crystal & symmetry & case & functional & remark & ionization potential [eV] \\
\hline
orthorhombic Li2FeCrO4 & Imma & (112) surface & ML-r2SCAN+U & - & 4.6 \\
AgZnAlTe3 & Cc & (010) surface & ML-r2SCAN+rVV10 & - & 5.4 \\
trigonal MgSiTeO6 & P312 & (2-1-12) surface & ML-r2SCAN & - & 7.4 \\
Ba4ZrGeS4O4 & P1 & (101) surface & ML-r2SCAN & - & 4.5 \\
orthorhombic SO3 & Cmcm & (010) surface & ML-r2SCAN+rVV10 & - & 9.5 \\
orthorhombic CaGeN2 & Immm & (110) surface & ML-r2SCAN+rVV10 & - & 4.1 \\
C7H5ON & P-1 & (001) surface & ML-r2SCAN+rVV10 & - & 5.5 \\
tetragonal CaBe4CN2 & P4/mmm & (100) surface & ML-r2SCAN & - & 3.5 \\
tetragonal Tl2FeSeF9 & I-42d & (102) surface & ML-r2SCAN+rVV10 & - & 7.3 \\
rhombohedral Pr2Y2SiNCl5 & R-3m & (0001) surface & ML-r2SCAN+D4 & 4f levels left out & 4.5 \\
hexagonal Zn2Zr3O8 & P63mc & (11-23) surface & ML-r2SCAN+U & - & 6.7 \\
KAgMg11O10F4 & P-3m1 & (0001) surface & ML-r2SCAN & - & 1.8 \\
monoclinic MgInH5 & P21/c & (100) surface & ML-r2SCAN & - & 6.3 \\
monoclinic NaAl(CrO4)2 & C2/m & (001) surface & ML-r2SCAN & - & 6.5 \\
rhombohedral CeV3(BO3)4 & R32 & (10-10) surface & ML-r2SCAN & - & 4.1 \\
tetragonal NiRh2O4 & - & (101) surface & ML-r2SCAN & - & 4.5 \\